- HfZrO₄ (space group Pca2₁, No. 29), (100) surface plane: ML-r2SCAN valence band maximum below the vacuum level 7.37 eV
- AgThRbPo₃ (space group Cmcm, No. 63), (130) surface plane: ML-r2SCAN+rVV10 valence band maximum below the vacuum level 4.42 eV
- V₂CuK₂SrO₈ (space group P3̄, No. 147), (011̄2) surface plane: ML-r2SCAN+U valence band maximum below the vacuum level 6.03 eV
- K4SbP3N8 (space group P3), (01-12) surface: ML-r2SCAN+rVV10 valence band maximum below the vacuum level 3.19 eV
- PuCe₃Rb₄S₈ (space group R3̄m, No. 166), (0001) surface plane: ML-r2SCAN+rVV10 valence band maximum below the vacuum level 1.25 eV
- Mo₂RaTeO₉ (space group P2₁, No. 4), (101̄) surface plane: ML-r2SCAN valence band maximum below the vacuum level 7.23 eV
- cesium antimony bromide (space group P3̄m1, No. 164), (0001) surface plane: ML-r2SCAN valence band maximum below the vacuum level 5.72 eV
- Bi₂SeO₂ (space group C2/m, No. 12), (100) surface plane: ML-r2SCAN+rVV10 valence band maximum below the vacuum level 5.06 eV
- Sm2MoO6 (space group I41/acd), (112) surface: ML-r2SCAN (remark: 4f levels left out) valence band maximum below the vacuum level 6.29 eV
- B2CN2 (space group P3m1), (01-11) surface: ML-r2SCAN+rVV10 valence band maximum below the vacuum level 5.61 eV
- NaCsGeSi₅As₆ (space group P2₁/m, No. 11), (001) surface plane: ML-r2SCAN valence band maximum below the vacuum level 2.99 eV
- akdalaite (Al₅O₈H), (0001) surface plane: ML-r2SCAN valence band maximum below the vacuum level 5.46 eV
- CsTh2N2P (space group P-3m1), (0001) surface: ML-r2SCAN valence band maximum below the vacuum level 1.21 eV
- LiCaCdBH₈ (space group P1̄, No. 2), (010) surface plane: ML-r2SCAN valence band maximum below the vacuum level 6.44 eV
- MgCuGe₃N₅ (space group P2₁, No. 4), (010) surface plane: ML-r2SCAN+rVV10 valence band maximum below the vacuum level 4.64 eV
- Ca2LaPrGa2Ge2O12 (space group P63/mcm), (10-11) surface: ML-r2SCAN+rVV10 (remark: 4f levels left out) valence band maximum below the vacuum level 5.55 eV
- MnO₅As (space group Pnma, No. 62), (101) surface plane: ML-r2SCAN+rVV10 valence band maximum below the vacuum level 7.60 eV
- V₂PtO₇ (space group Pa3̄, No. 205), (111) surface plane: ML-r2SCAN valence band maximum below the vacuum level 7.64 eV
- ZnNiO₂ (space group P1̄, No. 2), (111̄) surface plane: ML-r2SCAN+rVV10 valence band maximum below the vacuum level 4.89 eV
- MgBe₂Na₃P₃ (space group P6̄2m, No. 189), (101̄0) surface plane: ML-r2SCAN valence band maximum below the vacuum level 2.98 eV
- Ga₆KCsO₄As₄ (space group C222, No. 21), (010) surface plane: ML-r2SCAN valence band maximum below the vacuum level 1.65 eV
- Al₂ZnGeP₄ (space group I4̄, No. 82), (210) surface plane: ML-r2SCAN valence band maximum below the vacuum level 5.62 eV
- Ge3SiO8 (space group P-4), (201) surface: ML-r2SCAN valence band maximum below the vacuum level 7.89 eV
- GeY2O4 (space group Pnma), (001) surface: ML-r2SCAN valence band maximum below the vacuum level 5.15 eV